Output of a DFT surrogate

According to ML-RPBE, the (001) surface of La4RuZn3 (I4/mmm) has an adsorption energy of O by RPBE of -2.11 eV.
According to ML-RPBE, the (110) surface of Ni2AlHf (Fm-3m) has an adsorption energy of OH by RPBE of -1.45 eV.
According to ML-r²SCAN, the (131) surface of YHf4N6 (Cmcm) has an adsorption energy of F by r2SCAN of -2.94 eV.
According to ML-r²SCAN, the (001) surface of Rh4PtGa5 (P4/mmm) has an adsorption energy of H2O by r2SCAN of -0.43 eV.
According to ML-r²SCAN, the (10-4) surface of LaMg3In2 (C2/m) has an adsorption energy of H by r2SCAN of -0.60 eV.
At the ML-RPBE level, the (0001) surface of Ca6Co6RbBr2 (P-6m2) shows an adsorption energy of S by RPBE of -1.62 eV.
At the ML-RPBE level, the (31-1) surface of TlZnGaSe3 (Cm) shows an adsorption energy of H by RPBE of 0.89 eV.
At the ML model of the study of adsorption in HSE06+D4 (starting from r²SCAN's structures) level, the (100) surface of strontium manganese trioxide (Pnma) shows an adsorption energy of H by HSE06+D4 of -1.99 eV.
At the ML-r²SCAN level, the (010) surface of NbMoCo6 (Pmm2) shows an adsorption energy of F by r2SCAN of -1.53 eV.
According to an ML model of the study of adsorption in HSE06+D4 (starting from r²SCAN's structures), the (110) surface of FeIr4Os3 (Pm-3m) has an adsorption energy of CH3 by HSE06+D4 of 0.09 eV.
At the ML model of the study of adsorption in HSE06 (starting from r²SCAN's structures) level, the (10-10) surface of Th2ReAl3 (P63/mmc) shows an adsorption energy of H by HSE06 of -0.84 eV.
According to ML-r²SCAN, the (101) surface of Hf2Zr6In15Fe6Ru4 (P2/m) has an adsorption energy of CH3 by r2SCAN of 0.06 eV.
At the ML model of the study of adsorption in HSE06 (starting from r²SCAN's structures) level, the (010) surface of Np4Ni3Ga (Pmm2) shows an adsorption energy of H by HSE06 of -0.74 eV.
At the ML model of the study of adsorption in HSE06 (starting from r²SCAN's structures) level, the (010) surface of ReTi2Ge (Cmcm) shows an adsorption energy of O by HSE06 of -1.42 eV.
At the ML-RPBE level, the (11-20) surface of LaThC (P3m1) shows an adsorption energy of O by RPBE of -2.94 eV.
According to ML-RPBE, the (111) surface of inverse perovskite Tm3InN has an adsorption energy of H by RPBE of -1.01 eV.
According to ML-RPBE, the (100) surface of V6MoCr (Cmmm) has an adsorption energy of O by RPBE of -2.46 eV.
At the ML-r²SCAN level, the (20-1) surface of Ti8SnBi2 (C2/m) shows an adsorption energy of F by r2SCAN of -2.78 eV.
At the ML-RPBE level, the (110) surface of SrMg4Tl2 (P42/mnm) shows an adsorption energy of H by RPBE of -0.23 eV.
According to an ML model of the study of adsorption in HSE06+D4 (starting from r²SCAN's structures), the (100) surface of RuSeS (P2_13) has an adsorption energy of S by HSE06+D4 of -0.09 eV.
According to ML-RPBE, the (010) surface of GaAl4P5 (Cmc21) has an adsorption energy of Cl by RPBE of -0.26 eV.
According to ML-r²SCAN, the (010) surface of Mg2Ga2O5 (Pmma) has an adsorption energy of H by r2SCAN of 0.61 eV.
At the ML-RPBE level, the (110) surface of OsPd3 (P4_2/mnm) shows an adsorption energy of H by RPBE of -0.40 eV.
At the ML-r²SCAN level, the (11-20) surface of SrRh3B2 (P6/mmm) shows an adsorption energy of H2O by r2SCAN of -1.03 eV.
According to ML-RPBE, the (011) surface of SrAlGeBO6 (P2_1/c) has an adsorption energy of H by RPBE of 0.54 eV.
According to an ML model of the study of adsorption in HSE06 (starting from r²SCAN+rVV10's structures), the (221) surface of Sc2HfS4 (Cmmm) has an adsorption energy of CO by HSE06 of -0.69 eV.
At the ML-r²SCAN level, the (001) surface of YFe2Al (Pmma) shows an adsorption energy of OOH by r2SCAN of 1.59 eV.
At the ML model of the study of adsorption in HSE06 (starting from r²SCAN's structures) level, the (111) surface of ScPt8P2 (C2/m) shows an adsorption energy of HCOO by HSE06 of -1.83 eV.
According to ML-RPBE, the (30-32) surface of Ti6VBi2 (P-62m) has an adsorption energy of O by RPBE of -3.19 eV.
At the ML-RPBE level, the (010) surface of PtSW2O8 (Cmmm) shows an adsorption energy of OOH by RPBE of 3.89 eV.
According to ML-RPBE, the (100) surface of MgAg14Au (Amm2) has an adsorption energy of H by RPBE of 0.18 eV.
According to ML-r²SCAN, the (101) surface of Pd3Ga (Pnma) has an adsorption energy of F by r2SCAN of -0.23 eV.